Learned estimates of DFT results for possibly hypothetical materials (not simulated directly):

We ran ML-HSE06 on Rb4BaRaCe2O8 (P2/m) and found that its estimated bandgap is 3.70 eV.

We ran ML-PBEsol on the (20-21) face of Hf2SiC (P6_3/mmc, #194) and found that its surface energy γ is 2.19 J m-2.

When an Ag monovacancy in ThAgPO (P4/nmm, #129) (in the growth that favours it most) is calculated with ML-r2SCAN with HSE06 band edges (remark: further charges may be stable), the defect formation energy at mid-gap is -0.04 eV.

We ran ML-r2SCAN with HSE06's shift on amorphous Hf68Si12Al11Nb9 oxide (remark: a learned potential made the glass; this method failed a lab check) and found that its estimated Tauc gap is 4.57 eV.

We ran ML-r2SCAN on potassium pentachloronitrosylruthenate (Pnma, #62) and found that its electron band mass is 6.0 m_e.

When RbLiTlF5 (C2/c, #15) is calculated with ML-HSE06, the estimated bandgap is 5.25 eV.

When amorphous Mo41Si45Ta14 is calculated with ML-r2SCAN (remark: a learned potential made the glass), the formation energy relative to the pure elements is -0.15 eV/atom.

When SrHfO3(001) covered by Pd(001) is calculated with ML-r2SCAN+rVV10 with HSE06 band edges, the Schottky barrier Φn is 2.69 eV.

When In2GaAlSnTe4 (P1) is calculated with ML-r2SCAN+rVV10, the shear modulus is 18.2 GPa.

When the C interstitial in Bi4Sb2Se3 (P-3m1, #164) is calculated with an ML model of the study of a defect (r2SCAN+rVV10, against HSE06's band edges) (remark: further charges may be stable), the formation energy of the defect with the Fermi level at mid-gap, under growth conditions that favour it is 3.28 eV.

When Cd3Y on a-HfO2 is calculated with ML-r2SCAN (remark: a learned potential made the glass), the rigid work of separation is 2.09 J m-2.

When the (010) face of Ir4As4O11S (Pc, #7) is calculated with ML-r2SCAN+D4, the surface energy γ is 0.69 J m-2.

We ran ML-r2SCAN on BiNiTe (Pmn21) and found that its estimated bandgap is 0.00 eV.

When Ga5As34Te61 glass (at.%) is calculated with an ML model of a learned potential, the density is 5.41 g/cm3.

When V2CoNi6 (Fmmm) is calculated with ML-r2SCAN, the enthalpy of formation is -0.12 eV/atom.

When Cr and Mg on each other's sites in Mg3CrN4 (Pmn21) (charge: 0) is calculated with ML-r2SCAN, the site-exchange energy for two neighboring atoms is 3.01 eV.